Estimates, from a fitted model

Columns: ML-estimated total thermal conductivity [W/(m K)]; ML-estimated Young's modulus E [GPa]
KGaSe₁.₉₆S₀.₀₄ (#122): 1.43 31.7
KSbTe₂: 0.80 33.5
Ce2Si9B17: 15.5 299
K₃AgTe₂: 1.09 19.1
Hf₃BrO₄ (#2): 3.51 142
LaFe₄Se₁₂: 1.81 91
Hf₃Cr₃Sb₄: 2.78 129
BaCa₁.₈Sr₀.₂As₂: 1.78 55